Within ML-DFT (r2SCAN), Al3Y5 (P4/mmm, tetragonal) is found to have an estimated E_gap of 0.0 eV. amorphous Si67Y33 oxide was studied in ML-DFT (r2SCAN) (remark: a learned potential made the glass), where its estimated Eg (with band tails) equals 4.7 eV. a Eu/c-BN(001) Schottky junction was studied in ML-r²SCAN with HSE06 band edges (remark: this method failed a lab check), where its electron injection barrier equals 3.3 eV. a Nb3Se4(10-10)/cubic ZnS(110) junction was studied in ML-r²SCAN+rVV10 (remark: this method failed a lab check), where its work of separation equals 0.8 J m-2. Within ML-DFT (r2SCAN), PdIrCaSr6Ba (Fmmm, orthorhombic) is found to have a bulk modulus B of 18 GPa. the Ag(111)/Ta3N5(110) interface was studied in ML-r²SCAN+rVV10 (remark: this method failed a lab check), where its work of separation equals 1.0 J m-2. Within ML-r²SCAN+rVV10, a-W72Si28 (remark: a learned potential made the glass) is found to have a Young's modulus (Y) of 232 GPa. Within ML-DFT (r2SCAN), the (10-1) surface of Hf7Ga14NiGe2O41 (P21/m) is found to have an ionization energy of 6.8 eV. Within ML-HSE06 + SOC, the junction between GaAs0.875P0.125 and Si0.65625Ge0.34375 on a (001) Si substrate (remark: this method failed a lab check) is found to have a CBO (second layer − the first layer) of -0.3 eV. Fe on Ga's site in CaBe2Zn2Ga2P8 (P21) was studied in ML-r²SCAN with HSE06 band edges (remark: further charges may be stable), where its acceptor ionization energy (0/−) equals 0.6 eV. Within ML-r²SCAN+rVV10, the Ir(001)/MgCO3(10−14) interface (remark: this method failed a lab check) is found to have a work of separation of 0.7 J m-2. Within ML-r²SCAN+rVV10, amorphous As72Zr16W12 oxide (remark: a learned potential made the glass) is found to have a Young's modulus (Y) of 48 GPa. NiY2SiO6 (P2/c, monoclinic) was studied in ML-r²SCAN+U (remark: without LO-TO splitting), where its highest Γ-point phonon frequency equals 880 cm⁻¹. Al2VTi3N2 (P3m1, trigonal) was studied in ML-DFT (r2SCAN), where its bulk modulus B equals 167 GPa. Within ML-r²SCAN+rVV10, non-crystalline Al0.51Si0.49O0.75N0.66 (remark: a learned potential made the glass) is found to have a formation energy per atom (E_form) of -2.1 eV/atom. Within ML-hybrid DFT (HSE06), C20H16I2N2O4Zn2 (P-1, triclinic) is found to have an estimated E_gap of 3.4 eV. Within ML-r²SCAN+rVV10, a (010)-oriented ScBaSe3 surface (C2/m, monoclinic) is found to have an ionization energy of 4.7 eV. CaZrGa (P4/nmm) was studied in ML-r²SCAN+rVV10, where its bulk modulus B equals 54 GPa. Within ML-HSEsol, Rb2Pr2Cd3Hg3Se10 (Cmcm) (remark: 4f levels left out) is found to have an estimated E_gap of 1.7 eV. A neutral nitrogen vacancy in GaTi3N (Cmcm, orthorhombic) (N-rich) was studied in ML-DFT (r2SCAN), where its defect formation enthalpy ΔHf equals 5.0 eV. Within ML-r²SCAN+U, Sr2V2O5 (Ama2) is found to have a conduction-band effective mass of 2.7 m_0. Within ML-r²SCAN+rVV10, a V8N(100)/AlSb(110) junction (remark: this method failed a lab check) is found to have a work of separation of 2.7 J m-2. non-crystalline TeO2-Al2O3 (molar ratio 94.7:5.3) was studied in ML-r²SCAN with HSE06's shift (remark: a learned potential made the glass; this method failed a lab check), where its estimated Tauc bandgap Eg equals 3.6 eV. Within ML-r²SCAN+rVV10, a (001)-oriented YLa6Ca surface (P4/mmm, tetragonal) is found to have a work function Φ of 2.9 eV. Within ML-r²SCAN and HSE06, Al4SrRaO8 (Imm2, orthorhombic) is found to have an ε∞ of 2.8. SiPI (R3m, rhombohedral) was studied in ML-r²SCAN+rVV10, where its E_form equals -0.2 eV/atom. Within ML-r²SCAN+rVV10, the LiRu2O4Cl7 homobilayer (remark: this method failed a lab check) is found to have a work of separation of 0.22 J m-2. Within ML-DFT (r2SCAN), Ta at infinite dilution in Re (P6_3/mmc, hexagonal) is found to have a solution energy referenced to the solute's elemental chemical potential of -0.3 eV. Within ML-DFT (r2SCAN), Nb at infinite dilution in Mo is found to have a solution energy referenced to the solute's elemental chemical potential of -0.5 eV. Cr3AlZn2S8 (R-3m, rhombohedral) was studied in ML-r²SCAN and PBEsol+U, where its εs equals 12. Within ML-DFT (r2SCAN), a ScNiGa2/Si(100) Schottky junction, with Zr segregated at the interface is found to have an interfacial energy per unit area (γ_int) of 0.5 J m-2. Fm-3m NaBr(100) on I-4 ZnGa2Se4(001) was studied in ML-r²SCAN+rVV10 with HSE06 band edges, where its VBO (film − the substrate) equals -2.2 eV.